Estimates, from a fitted model

Columns: ML-estimated elastic constant C13 [GPa]; ML-estimated thermal conductivity [W/(m K)]; ML-estimated modulus of rigidity [GPa]
LiTlSiO4 is 62, 3.24, 40.2
Ti0.98Zn0.02 is 72, 19.6, 46.0
La0.96Gd0.04SRh is 81, 7.1, 38.6
F2 is 2.73, 2.33, 3.52
germanium carbide is 73, 536, 164
SrClI is 20.9, 0.84, 13.8
iron gallium oxide Fe3GaO6 is 145, 8.3, 78
vanadium digermanide is 58, 10.2, 107
Cs3As3H2O16S2 is 18.7, 1.15, 13.8
lithium potassium tantalum oxide Li0.85K0.15TaO3 is 83, 3.71, 95
SrIn2HBr7 is 13.0, 0.474, 7.3
BaB2Se7 is 10.7, 1.01, 10.8
CuICl is 14.7, 0.96, 8.5
KLiSeO4 is 19.4, 1.61, 15.4
La-Ta compound La3Ta is 24.2, 8.0, 17.7